compound; symmetry; case; theory; defect formation enthalpy ΔHf [eV]
TlCr3V2S8; P-3m1; neutral S vacancy, S-rich; ML-r2SCAN+rVV10; 2.87
CrFe5; P4/mmm; neutral Fe vacancy, Fe-rich; ML-DFT-r2SCAN; 1.90
CaTi3In16Sn2N14; Cm; neutral point defect v_N, N-rich chemical potentials; ML-DFT-r2SCAN; 0.71
Bi4CaO5; I4/m; neutral Ca vacancy, Ca-rich; ML-DFT-r2SCAN; 5.28
BaAl12O19; P63/mmc; neutral point defect v_Al, Al-rich chemical potentials; ML-DFT-r2SCAN; 11.85
Ti8OS2; C2/m; neutral point defect v_Ti, Ti-rich chemical potentials; ML-DFT-r2SCAN; 1.68
BaMgO2; Cmcm; neutral point defect v_O, O-rich chemical potentials; ML-DFT-r2SCAN; 6.43
ZrAuGa; F-43m; neutral point defect v_Ga, Ga-rich chemical potentials; ML-DFT (LDA); 3.74
KSr7Bi4Ti4O24; P-43m; neutral point defect v_O, O-rich chemical potentials; ML-DFT-r2SCAN; 1.09
MgCd7Se8; F-43m; neutral point defect v_Se, Se-rich chemical potentials; ML-r2SCAN+rVV10; 3.01
Ni5Pd7; C2/m; neutral point defect v_Ni, Ni-rich chemical potentials; ML-DFT-r2SCAN; 1.04
Ta3Rh8Sn5; P4/mmm; neutral Rh vacancy, Rh-rich; ML-DFT-r2SCAN; 0.86
Sr3Al2Sn4; C2/m; neutral point defect v_Al, Al-rich chemical potentials; ML-DFT-r2SCAN; 0.88
FeAs; P4/mmm; neutral As vacancy, As-rich; ML-DFT-r2SCAN; 0.99
Sr3In2Sn13Pd2; Cmm2; neutral point defect v_Pd, Pd-rich chemical potentials; ML-DFT-r2SCAN; 1.72
Hf3O2S4; Pnnm; neutral O vacancy, O-rich; ML-r2SCAN+rVV10; 6.31